Machine-learning estimates, not calculations

compound; method; remark; work of separation [J m⁻²]
film of Ti3AlC(111) (Pm-3m) on Si3N4(10-10) (P6_3/m); ML-predicted r2SCAN+rVV10; this method failed a lab check: work of separation; 3.5
film of Pd7Se2(100) (P2_1/c) on Re(10-10) (P6_3/mmc); ML-predicted r2SCAN+rVV10; -; 3.8
film of CaAgP(10-10) (P-62m) on ZrO2(111) (Fm-3m); ML-predicted r2SCAN+rVV10; -; 1.1
film of Sm(0001) (P6_3/mmc) on ScPt(111) (Pm-3m); ML-predicted r2SCAN+rVV10; -; 2.9
interface between Ag(001) and Al2SiO5(001) (andalusite type); ML-predicted r2SCAN+rVV10; this method failed a lab check: a work of adhesion's change between two substrates; 0.7
film of YPt3(100) (Pm-3m) on CaZrO3(010) (Pnma); ML-predicted r2SCAN+rVV10; this method failed a lab check: work of separation; 2.5
film of YbIn(100) (Pm-3m) on CuScO2(11-20) (P6_3/mmc); ML-predicted r2SCAN+rVV10; this method failed a lab check: work of separation; 1.3
film of Fe4N(100) (Pm-3m) on Cu(100) (Fm-3m); ML-predicted r2SCAN+rVV10; -; 3.4
film of FeSe2(101) (Pnnm) on Cu2ZnSiTe4(001) (I-42m); ML-predicted r2SCAN+rVV10; -; 0.8
Fm-3m LaH2(110) on C2 BaTi2O5(10-1); ML-predicted r2SCAN+rVV10; this method failed a lab check: work of separation; 1.9
film of TaB(010) (Cmcm) on BAs(110) (F-43m); ML-predicted r2SCAN+rVV10; this method failed a lab check: work of separation; 3.6
F-43m AlP(110) on Pnma LaScO3(100); ML-predicted r2SCAN+rVV10; -; 2
interface between Cu(001) and SrF2(111) (fluorite type); ML-predicted r2SCAN+rVV10; this method failed a lab check: a work of adhesion's change between two substrates; 0.5
Pm-3m KMgH3(110) on P42/mnm Bi2MgO6(110); ML-predicted r2SCAN+rVV10; -; 2.3
film of WSi2(110) (I4/mmm) on ZrTe(10-10) (P-6m2); ML-predicted r2SCAN+rVV10; -; 1.2
P63/mmc Sr(0001) on C2/m In2Ge2O7(010); ML-predicted r2SCAN+rVV10; this method failed a lab check: work of separation; 2.9
film of Pd3B(010) (Pnma) on CaP(10-10) (P-62m); ML-predicted r2SCAN+rVV10; this method failed a lab check: work of separation; 2.2
film of Ni3Ge(110) (Pm-3m) on Co2MnSn(111) (Fm-3m); ML-predicted r2SCAN+rVV10; -; 4.6
I41/amd Mo2N(101) on I-42d ZnSnSb2(100); ML-predicted r2SCAN+rVV10; this method failed a lab check: work of separation; 2.7
film of NiSi2(111) (Fm-3m) on Ge2Sb2Te5(0001) (P-3m1); ML-predicted r2SCAN+rVV10; this method failed a lab check: work of separation; 0.5
interface between Mo(110) and NiSi(011) (MnP type); ML-predicted r2SCAN+rVV10; this method has passed no lab check, and failed one on pairs that react; 4
film of TaN(10-10) (P-6m2) on Nb3B2(111) (P4/mbm); ML-predicted r2SCAN+rVV10; -; 3.3
Pnma Ir3Si4(100) on Pnnm RuAs2(010); ML-predicted r2SCAN+rVV10; this method failed a lab check: work of separation; 2
film of LaGa2(10-11) (P6/mmm) on Sn(101) (I4_1/amd); ML-predicted r2SCAN+rVV10; -; 1.6
film of Ti4O5(101) (I4/m) on La(0001) (P6_3/mmc); ML-predicted r2SCAN+rVV10; -; 2.5
film of BaMoO3(110) (Pm-3m) on Nb3S4(11-20) (P6_3/m); ML-predicted r2SCAN+rVV10; -; 1
film of VN(100) (Fm-3m) on Ti2N(110) (P4_2/mnm); ML-predicted r2SCAN+rVV10; -; 4
film of GaP(100) (F-43m) on Ba2CaWO6(110) (I4/m); ML-predicted r2SCAN+rVV10; -; 1
film of YSi2(001) (I4_1/amd) on V3B2(201) (P4/mbm); ML-predicted r2SCAN+rVV10; -; 3.4
film of YNi2(111) (Fd-3m) on PdAs2(100) (Pa-3); ML-predicted r2SCAN+rVV10; -; 3.1
Im-3m Na(110) on R-3c Ni3C(01-12); ML-predicted r2SCAN+rVV10; -; 1.7
film of PtCoO2(11-20) (R-3m) on FePd(001) (P4/mmm); ML-predicted r2SCAN+rVV10; -; 3.9